{"formula": "CrZnB", "sg": "No. 62", "xc": "ML-r²SCAN", "enthalpy of formation [eV/atom]": -0.11}